Values estimated by a neural network for possibly hypothetical materials:

ML-DFT-r2SCAN predicts that Sr2MnGaSe5 (space group P1) has a bulk modulus B of 38.8 GPa.